Estimates for ideal, clean interfaces

ML-estimated r2SCAN+rVV10 gives 4H SiC(0001)A covered by MgB2(0001) (remark: this method failed a lab check: work of separation) an ideal work of separation of 4.8 J/m^2.

ML-estimated r2SCAN+rVV10 gives LiPd(10-11) covered by Ti2GaC(0001) an ideal work of separation of 3.4 J/m^2.

ML-estimated r2SCAN+rVV10 gives a film of Ce(001) on KMgF3(110) (remark: this method failed a lab check: a work of adhesion's change between two substrates) an ideal work of separation of 0.9 J/m^2.

ML-estimated r2SCAN+rVV10 gives Sb2S3(100) covered by HfPdSn(110) an ideal work of separation of 1.7 J/m^2.

ML-estimated r2SCAN+rVV10 predicts that Mo(100) covered by Co2Si(001) has an ideal work of separation of 4.8 J/m^2.

ML-estimated r2SCAN+rVV10 gives Ni2B(110) covered by Hf2S(10-12) an ideal work of separation of 4.4 J/m^2.

ML-estimated r2SCAN+rVV10 gives Bi2Sn2O7(110) covered by HfB12(110) (remark: this method failed a lab check: work of separation) an ideal work of separation of 2.3 J/m^2.

ML-estimated r2SCAN+rVV10 predicts that Cmcm CaAg(010) on Cmcm SrSn(010) has an ideal work of separation of 0.9 J/m^2.

ML-estimated r2SCAN+rVV10 gives Zr(0001) covered by HfRu(100) an ideal work of separation of 5.3 J/m^2.

ML-estimated r2SCAN+rVV10 gives P-3m1 SrMg2As2(0001) on P-3m1 Pd3P2S8(0001) an ideal work of separation of 0.2 J/m^2.

ML-estimated r2SCAN+rVV10 predicts that I4/mmm WSi2(101) on Fm-3m Co(100) has an ideal work of separation of 4.1 J/m^2.

ML-estimated r2SCAN+rVV10 predicts that Pnma PtSi(011) on Im-3m Nb(110) has an ideal work of separation of 3.7 J/m^2.

ML-estimated r2SCAN+rVV10 gives V3Sb(100) covered by ZrB2(10-11) an ideal work of separation of 3.8 J/m^2.

ML-estimated r2SCAN+rVV10 predicts that Nd2O3(01-11) covered by tetragonal GeO2(100) has an ideal work of separation of 1.5 J/m^2.

ML-estimated r2SCAN+rVV10 gives Pt(100) covered by Ti3SiC2(0001) an ideal work of separation of 6.4 J/m^2.

ML-estimated r2SCAN+rVV10 gives TlBiTe2(01-12) covered by Ti2O(01-11) (remark: this method failed a lab check: work of separation) an ideal work of separation of 1.5 J/m^2.

ML-estimated r2SCAN+rVV10 predicts that Pm-3m TbHg(111) on Cmcm ScSi(010) has an ideal work of separation of 2 J/m^2.

ML-estimated r2SCAN+rVV10 predicts that Pm-3m Ni3Si(111) on Im-3m Ta(111) has an ideal work of separation of 5 J/m^2.

ML-estimated r2SCAN+rVV10 predicts that BaPbO3(001) covered by SrN6(011) has an ideal work of separation of 1.1 J/m^2.

ML-estimated r2SCAN+rVV10 gives La2BiO2(103) covered by hexagonal Co(0001) an ideal work of separation of 1.7 J/m^2.

ML-estimated r2SCAN+rVV10 predicts that NbTe4(100) covered by TiW(110) [bcc (110)] has an ideal work of separation of 2.3 J/m^2.

ML-estimated r2SCAN+rVV10 predicts that AlGaN2(010) [wurtzite (10-10)] covered by CoGe(001) (remark: this method failed a lab check: work of separation) has an ideal work of separation of 2.2 J/m^2.

ML-estimated r2SCAN+rVV10 predicts that I41md TaAs(101) on P-6m2 GaSe(0001) (remark: this method failed a lab check: work of separation) has an ideal work of separation of 0.3 J/m^2.

ML-estimated r2SCAN+rVV10 gives ZnAl2Te4(100) covered by LaOF(001) an ideal work of separation of 0.7 J/m^2.